Estimated by a model fitted to DFT

Q: What does ML-predicted r²SCAN+rVV10 give for Ce(111) deposited on B-terminated ScB<sub>2</sub>(0001) (remark: this method has passed no lab check, and failed one on pairs that react)?
A: The work of separation is 5.7 J m⁻².

Task: estimate the ML-predicted r²SCAN+rVV10 result for F-43m SiGe(110) on Fm-3m K2O(111).
Answer: work of separation 0.46 J m⁻²

Q: What does ML-predicted r²SCAN+rVV10 give for a film of Be(0001) (P6<sub>3</sub>/mmc) on CdGeAs<sub>2</sub>(101) (I-42d) (remark: this method failed a lab check: work of separation)?
A: The work of separation is 0.88 J m⁻².

Q: What does ML-predicted r²SCAN+rVV10 give for a film of Ti(10-10) (P6<sub>3</sub>/mmc) on MoSi<sub>2</sub>(001) (I4/mmm)?
A: The work of separation is 4.44 J m⁻².

Q: What does ML-predicted r²SCAN+rVV10 give for a film of LaRu<sub>2</sub>(100) (Fd-3m) on PaAs<sub>2</sub>(001) (P4/nmm)?
A: The work of separation is 3.16 J m⁻².

Task: estimate the ML-predicted r²SCAN+rVV10 result for a film of Pt<sub>3</sub>Ge(211) (I4/mcm) on Re(0001) (P6<sub>3</sub>/mmc).
Answer: work of separation 4.42 J m⁻²

Task: estimate the ML-predicted r²SCAN+rVV10 result for Pm-3m YPd3(110) on P-6m2 WC(10-10).
Answer: work of separation 3.5 J m⁻²

Q: What does ML-predicted r²SCAN+rVV10 give for Fd-3m ZrW2(100) on Fd-3m LaNi2(110)?
A: The work of separation is 3.83 J m⁻².

Q: What does ML-predicted r²SCAN+rVV10 give for a film of FeNi(100) (P4/mmm) on IrO<sub>2</sub>(100) (P4<sub>2</sub>/mnm)?
A: The work of separation is 3.96 J m⁻².

Q: What does ML-predicted r²SCAN+rVV10 give for a film of MgS(100) (Fm-3m) on Na<sub>2</sub>Te(111) (Fm-3m)?
A: The work of separation is 0.26 J m⁻².

Task: estimate the ML-predicted r²SCAN+rVV10 result for a film of Cu(100) (Fm-3m) on Cr<sub>2</sub>AlC(10-10) (P6<sub>3</sub>/mmc).
Answer: work of separation 2.41 J m⁻²

Task: estimate the ML-predicted r²SCAN+rVV10 result for a film of CaMgC<sub>2</sub>O<sub>6</sub>(10-14) (R-3) on InPO<sub>4</sub>(010) (Cmcm).
Answer: work of separation 0.69 J m⁻²